Predictions of a model fitted to DFT.

Q: What does ML-r2SCAN+rVV10 with HSE06 band edges give for the rhombohedral NaScO2(0001)/hexagonal ZnO(10-10) heterojunction?
A: The valence offset (film less substrate) is 0.5 eV.

Q: What does ML-r2SCAN+rVV10 with HSE06 band edges give for the cubic ZnSe(110)/cubic AlAs(100) heterojunction?
A: The valence offset (film less substrate) is -0.4 eV.

Q: What does ML-r2SCAN+rVV10 with HSE06 band edges give for P63mc ZnS(0001)A [4H polytype] on P41212 SiO2(001)?
A: The valence offset (film less substrate) is 2.3 eV.

Task: estimate the ML-r2SCAN+rVV10 with HSE06 band edges result for Fm-3m Ar(100) on Pnnm FeP2(001), fit 2.
Answer: valence offset (film less substrate) -5.5 eV

Task: estimate the ML-r2SCAN+rVV10 with HSE06 band edges result for the hexagonal MoS2(0001)/cubic ZnGa2O4(100) heterojunction.
Answer: valence offset (film less substrate) 3.0 eV

Task: estimate the ML-r2SCAN+rVV10 with HSE06 band edges result for Pnnm FeSe2(001) on P4/nmm BaHBr(001).
Answer: valence offset (film less substrate) 1.3 eV

Task: estimate the ML-r2SCAN+rVV10 with HSE06 band edges result for the rhombohedral Ba3W2O9(01-12)/cubic C(110) heterojunction.
Answer: valence offset (film less substrate) -1.7 eV

Task: estimate the ML-r2SCAN+rVV10 with HSE06 band edges result for P-4m2 Ga2AsP(100) [zincblende (110)] on Cm B4C(010).
Answer: valence offset (film less substrate) 0.9 eV

Q: What does ML-r2SCAN+rVV10 with HSE06 band edges give for Pa-3 PtAs2(110) on I-42d CuGaSe2(101)?
A: The valence offset (film less substrate) is 0.2 eV.

Task: estimate the ML-r2SCAN+rVV10 with HSE06 band edges result for the cubic SrS(100)/tetragonal CuGaSe2(101) heterojunction.
Answer: valence offset (film less substrate) -0.8 eV

Task: estimate the ML-r2SCAN+rVV10 with HSE06 band edges result for the hexagonal ZnO(10-10)/orthorhombic ScAlN2(010) [wurtzite (10-10)] heterojunction.
Answer: valence offset (film less substrate) -0.9 eV

Q: What does ML-r2SCAN+rVV10 with HSE06 band edges give for the trigonal CaI2(0001)/rhombohedral CuRhO2(10-14) heterojunction?
A: The valence offset (film less substrate) is -1.4 eV.

Q: What does ML-r2SCAN+rVV10 with HSE06 band edges give for the chalcopyrite AgInTe2(110)/cubic CaO(100) heterojunction?
A: The valence offset (film less substrate) is 1.5 eV.

Task: estimate the ML-r2SCAN+rVV10 with HSE06 band edges result for the tetragonal LaCuOS(102)/cubic AlP(100) heterojunction.
Answer: valence offset (film less substrate) 0.0 eV

Q: What does ML-r2SCAN+rVV10 with HSE06 band edges give for F-43m BP(110) on Fm-3m Ba2MgWO6(110)?
A: The valence offset (film less substrate) is 3.0 eV.

Q: What does ML-r2SCAN+rVV10 with HSE06 band edges give for Pa-3 MgTe2(110) on Cmce P(010)?
A: The valence offset (film less substrate) is -0.7 eV.

Q: What does ML-r2SCAN+rVV10 with HSE06 band edges give for P-3m1 Ge2Sb2Te5(0001) on R3m InSe(0001)?
A: The valence offset (film less substrate) is 1.0 eV.

Task: estimate the ML-r2SCAN+rVV10 with HSE06 band edges result for the hexagonal InN(11-20)/rhombohedral NaRhO2(0001) heterojunction.
Answer: valence offset (film less substrate) -0.2 eV

Task: estimate the ML-r2SCAN+rVV10 with HSE06 band edges result for the orthorhombic MgB7(001)/zircon-type CaCrO4(100) heterojunction.
Answer: valence offset (film less substrate) 2.5 eV

Q: What does ML-r2SCAN+rVV10 with HSE06 band edges give for the tetragonal GeO2(100)/tetragonal SnO2(100) heterojunction?
A: The valence offset (film less substrate) is 0.3 eV.

Q: What does ML-r2SCAN+rVV10 with HSE06 band edges give for P-31m CdAs2O6(10-10) on R-3m SrAl2Se4(0001)?
A: The valence offset (film less substrate) is -4.2 eV.

Q: What does ML-r2SCAN+rVV10 with HSE06 band edges give for F-43m BN(100) on Fm-3m NaI(100)?
A: The valence offset (film less substrate) is -0.1 eV.

Task: estimate the ML-r2SCAN+rVV10 with HSE06 band edges result for the cubic SrS(100)/cubic Si(110) heterojunction.
Answer: valence offset (film less substrate) -2.0 eV

Q: What does ML-r2SCAN+rVV10 with HSE06 band edges give for the monoclinic Ag2ZnSiO4(010)/rhombohedral Al2O3(01-12) heterojunction, fit 2?
A: The valence offset (film less substrate) is 0.9 eV.

Task: estimate the ML-r2SCAN+rVV10 with HSE06 band edges result for the rhombohedral NaHoS2(10-14)/rhombohedral Bi2Se3(0001) heterojunction (remark: 4f levels left out).
Answer: valence offset (film less substrate) 0.1 eV

Task: estimate the ML-r2SCAN+rVV10 with HSE06 band edges result for the cubic Rb2O(111)/cubic AlAs(110) heterojunction.
Answer: valence offset (film less substrate) 1.0 eV

Q: What does ML-r2SCAN+rVV10 with HSE06 band edges give for the tetragonal InGaSb2(100) [zincblende (110)]/cubic GaP(110) heterojunction?
A: The valence offset (film less substrate) is 0.8 eV.

Q: What does ML-r2SCAN+rVV10 with HSE06 band edges give for the orthorhombic InSbS3(001)/hexagonal MoSe2(0001) heterojunction?
A: The valence offset (film less substrate) is -1.1 eV.

Q: What does ML-r2SCAN+rVV10 with HSE06 band edges give for Immm Na2PtO2(001) on I-42d CuBS2(110)?
A: The valence offset (film less substrate) is 1.3 eV.

Task: estimate the ML-r2SCAN+rVV10 with HSE06 band edges result for the cubic CuCl(110)/tetragonal CuInSe2(110) heterojunction.
Answer: valence offset (film less substrate) -0.3 eV

Task: estimate the ML-r2SCAN+rVV10 with HSE06 band edges result for I4/mmm Sr2TiO4(001) on P31c Si3N4(10-10).
Answer: valence offset (film less substrate) -1.0 eV

Task: estimate the ML-r2SCAN+rVV10 with HSE06 band edges result for the cubic CsPbBr3(110)/perovskite YScO3(100) heterojunction.
Answer: valence offset (film less substrate) 2.2 eV